Estimated by a model fitted to DFT

With ML-predicted DFT-HSE06, we obtain for vacancy-assisted diffusion of substitutional vanadium on Si sites in Si (charge state +2) a migration barrier of 1.9 eV.

With estimated DFT-HSE06, we obtain for a Cr–vacancy defect pair (Cr_{i}–V_{S}) in 2H-MoS2 [#194] (remark: shallow levels aren't counted) a transition level below conduction band (+1/0) of 1.22 eV.

Calculations on an Y–Mn defect pair (Y_{Sn}–Mn_{Sn}) in α-SnO [#129] with surrogate DFT-HSE06 yield a binding energy (positive if they attract) (Mn_Sn(-1) + Y_Sn(+1) → Mn_Sn–Y_Sn(0)) of 0.42 eV.

Calculations on As_{i} migration in diamond-cubic C (charge state +1) with ML-predicted DFT-HSE06 yield a migration barrier of 4.01 eV.

With ML-predicted DFT-HSE06, we obtain for a Co–N defect pair (Co_{i}–N_{O}) in HfZrO4 [#7] (ordered alloy phase) a binding energy (positive if they attract) (N_O(+3) + Co_i(+3) → N_O–Co_i(+6)) of -0.61 eV.

Calculations on Lu on Ga's site next to a vacancy of In in InGaZnO4 [P2/m] (an ordered alloy) with estimated DFT-HSE06 yield a binding energy (positive if they attract) (Fermi level at the valence band's top) of 1.09 eV.

Calculations on C_{i} migration in β-Si3N4 (charge state +2) with ML-DFT-r2SCAN yield a migration barrier of 1 eV.

With ML-estimated DFT-HSE06, we obtain for a Lu–Ga defect pair (Lu_{In}–Ga_{In}) in c-In2O3 a binding energy (positive if they attract) (between neutral defects) of 0.02 eV.

With ML-DFT-HSE06, we obtain for a Mn–Te defect pair (Mn_{i}–Te_{O}) in alpha-Al2O3 (remark: shallow levels aren't counted) a transition level above valence band (+1/0) of 5.5 eV.

Calculations on a Pt–O defect pair (Pt_{Si}–O_{C}) in beta-SiC with surrogate DFT-HSE06 (remark: shallow levels aren't counted) yield a transition level above valence band (+2/+1) of 0.03 eV.

Calculations on Ba on Zr's site next to Sr on Zr's site in monoclinic ZrO2 [P21/c] with ML-estimated DFT-HSE06 yield a binding energy (positive if they attract) (Fermi level at the conduction band's bottom) of -0.33 eV.

Calculations on a vacancy–Y defect pair (V_{Si}–Y_{Si}) in α-quartz SiO2 with surrogate DFT-HSE06 (remark: shallow levels aren't counted) yield a transition level above valence band (-1/-2) of 4.47 eV.

With ML-DFT-HSE06, we obtain for Sr on B's site next to a vacancy of As in cubic BAs [F-43m] (remark: shallow levels aren't counted) a transition level above valence band (-1/-2) of 1.82 eV.

Calculations on As on N's site next to Ca on Al's site in wurtzite AlN [P63mc] with surrogate DFT-HSE06 yield a binding energy (positive if they attract) (As_N(+3) + Ca_Al(+1) + h⁺ → As_N–Ca_Al(+5)) of 2.59 eV.

Calculations on Mg on B's site next to Na on B's site in BN [F-43m] with ML-estimated DFT-HSE06 (remark: shallow levels aren't counted) yield a transition level above valence band (-1/-2) of 2.42 eV.

With surrogate DFT-HSE06, we obtain for a Co–Ge defect pair (Co_{i}–Ge_{Ga}) in monoclinic Ga2O3 a binding energy (positive if they attract) (Ge_Ga(+1) + Co_i(+1) → Ge_Ga–Co_i(+2)) of -0.49 eV.

Calculations on a Ti–Ti defect pair (Ti_{Mg}–Ti_{Mg}) in MgO with ML-estimated DFT-HSE06 yield a binding energy (positive if they attract) (Fermi level at the conduction band's bottom) of 0.35 eV.

With ML-predicted DFT-r2SCAN, we obtain for F migration by the interstitial mechanism in TiC [Fm-3m] (rock-salt) a migration barrier of 2.93 eV.

Calculations on Co_{i} migration in α-quartz GeO2 (charge state +3) with ML-predicted DFT-r2SCAN yield a migration barrier of 0.45 eV.

With ML-DFT-HSE06, we obtain for a P–F defect pair (P_{O}–F_{O}) in monoclinic HfO2 a binding energy (positive if they attract) (F_O(+1) + P_O(+7) → F_O–P_O(+8)) of -1.3 eV.

Calculations on a W–F defect pair (W_{Si}–F_{O}) in sinoite (Si2N2O) with surrogate DFT-HSE06 (remark: shallow levels aren't counted) yield a transition level above valence band (+1/0) of 3.73 eV.

Calculations on N migration by the interstitial mechanism in GaP [F-43m] (zinc-blende, charge +2) with ML-predicted DFT-r2SCAN yield a migration barrier of 1.45 eV.

With ML-estimated DFT-HSE06, we obtain for a C–P defect pair (C_{i}–P_{O}) in wurtzite BeO a binding energy (positive if they attract) (P_O(+1) + C_i(+4) → P_O–C_i(+5)) of -0.36 eV.

Calculations on Sb_{i} migration in zircon-type ZrSiO4 (charge state -1) with ML-estimated DFT-r2SCAN yield a migration barrier of 0.48 eV.